In<sub>0.75</sub>Al<sub>0.25</sub>As<sub>0.9375</sub>P<sub>0.0625</sub>/In<sub>0.5</sub>Al<sub>0.25</sub>Ga<sub>0.25</sub>As heterojunction, pseudomorphic on InP(001) by ML-HSE06+SOC (remark: this method failed a lab check) => VBO (first layer − the second layer) 0.04 eV
InGaAs (In fraction 0.3125)/ZnMgSe (Zn fraction 0.375) heterojunction, pseudomorphic on Zn<sub>0.25</sub>Cd<sub>0.3125</sub>Mg<sub>0.4375</sub>S<sub>0.75</sub>Se<sub>0.25</sub>(001) by ML-HSE06+SOC (remark: this method failed a lab check) => VBO (first layer − the second layer) 1.52 eV
Al<sub>0.625</sub>Ga<sub>0.375</sub>As<sub>0.9375</sub>P<sub>0.0625</sub>/Al<sub>0.5625</sub>Ga<sub>0.4375</sub>As<sub>0.6875</sub>P<sub>0.3125</sub> heterojunction, pseudomorphic on GaP(001) by ML-HSE06+SOC (remark: this method failed a lab check) => VBO (first layer − the second layer) 0.12 eV
InGaAs (In fraction 0.875)/HgZnSe (Hg fraction 0.3125) heterojunction, pseudomorphic on ZnSe(001) by ML-HSE06+SOC (remark: this method failed a lab check) => VBO (first layer − the second layer) 0.76 eV
In<sub>0.625</sub>Al<sub>0.1875</sub>Ga<sub>0.1875</sub>As/InGaAs (In fraction 0.5) heterojunction, pseudomorphic on InP(001) by ML-HSE06+SOC (remark: this method failed a lab check) => VBO (first layer − the second layer) -0.08 eV
In0.9375Ga0.0625As0.9375Sb0.0625/Al0.3125Ga0.6875As on InP(001) by ML-HSE06+SOC (remark: this method failed a lab check) => VBO (first layer − the second layer) 0.22 eV
InGaSb (In fraction 0.0625)/InAlSb (In fraction 0.1875) heterojunction, pseudomorphic on GaSb(001) by ML-HSE06+SOC (remark: this method failed a lab check) => VBO (first layer − the second layer) 0.31 eV
SiGe (Ge fraction 0.53125)/SiGe (Ge fraction 0.9375) heterojunction, pseudomorphic on Si(110) by ML-HSE06+SOC (remark: this method failed a lab check) => VBO (first layer − the second layer) -0.44 eV